| Compound | Symmetry | Method | Elastic stiffness C66 [GPa] |
|---|---|---|---|
| Sc2SrAg2 | P4/mbm | ML-r²SCAN | 19.0 |
| NiIn2F8 | C2/m | ML-r²SCAN | 25.5 |
| SrAuSbSe3 | P21/m | ML-r2SCAN+rVV10 | 31.1 |
| NaAgV2S4F4 | P2/c | ML-r²SCAN | 13.3 |